A fitted model's guesses (not simulated directly)

With ML-r²SCAN with hybrid band edges, we obtain for 4H-SiC with a Si0.6Zn0.4O1.6 overlayer (remark: a learned potential made the glass; this method failed a lab check) a conduction band offset (CBO, barrier for electrons) of 0.98 eV.